Values estimated by a neural network (not calculations):

ML-r2SCAN meta-GGA gives Ni8 P2 Te1 (space group C2/m) a ΔE$_{f}$ of -0.28 eV per atom.

ML-r2SCAN meta-GGA predicts that Al2 S5 Sr1 Zn1 (space group C2/m) has a ΔE$_{f}$ of -1.45 eV per atom.

ML-r2SCAN+rVV10 gives As1 Au2 Ba1 (space group C2/m) a ΔE$_{f}$ of -0.71 eV per atom.

ML-r2SCAN+U+rVV10 gives Ag1 Cl8 Cu2 Pu1 (space group P$\bar{1}$) a ΔE$_{f}$ of -1.23 eV per atom.

ML-r2SCAN meta-GGA predicts that ordered Ti$_{2}$Al$_{5}$Si$_{1.5}$Sn$_{0.5}$C (space group Pca2$_{1}$) has a ΔE$_{f}$ of -0.36 eV per atom.

ML-r2SCAN meta-GGA predicts that As4 K4 Ni1 O12 Sr3 (space group P1) has a ΔE$_{f}$ of -2.03 eV per atom.

ML-r2SCAN meta-GGA predicts that As1 Gd2 Te1 (space group Fd$\bar{3}$m) has a ΔE$_{f}$ of -1.73 eV per atom.

ML-r2SCAN meta-GGA predicts that Ga2 O2 Ti1 (space group Cm) has a ΔE$_{f}$ of -1.93 eV per atom.